Estimates, from a fitted model

# ML-estimated band gap [eV]; ML-estimated bulk modulus B [GPa]; ML-estimated Debye temperature [kelvin]
Fe₀.₁₇ZrS₀.₀₂Se₁.₉₈ is 0.42 51 235
CsCuZr₀.₉₅Hf₀.₀₅Se₃ is 0.9 35.9 189
CaGd₂O₁₀Ti₃ is 3.5 182 546
ordered MnSe₀.₂₅S₀.₇₅ is 3.0 55 258
strontium lithium samarium sulfide (SrLiSmS₃) is 3.3 52 303
barium yttrium gallium sulfide (Ba₂YGaS₅) is 3.1 50.1 270
Al0.65Ga1.35O3 is 5.6 198 655
Mn₂Sb₂S₅ is 1.4 36.2 231
barium calcium platinum oxide (Ba₂CaPt₃O₆) is 1.7 95 236
Zn₃Te₂Se (Imm2) is 2.2 57 241
KRb2YCl6 is 6.6 17.0 186
cesium sulfide (CsS₂) is 2.6 12.2 132
Ga₁.₂Sb₀.₈Te₀.₁₅ is 0.67 56 248
indium cobalt oxide (InCoO₃) is 1.5 204 467
Cs3Nb2Cl9 is 1.4 13.5 154
nickel tin oxide (NiSnO₃) is 2.8 185 507
Tl9Te6Al is 0.60 21.9 109
KHgAsS₃ is 2.3 21.3 167
Cu₃P₀.₈₅Sb₀.₁₅Se₄ is 1.3 70 254
Zn(Dy15Se23)2 is 2.0 69 235
cesium nickel selenide (Cs₂NiSe₂) is 1.7 17.6 127
Gd1.6Sm0.4S3 (P-3m1) is 2.1 79 280
barium iridium oxide (Ba₃Ir₂O₇) (Ccce) is 0.24 121 296
WS₁.₉₅Se₀.₀₅ is 2.1 58 257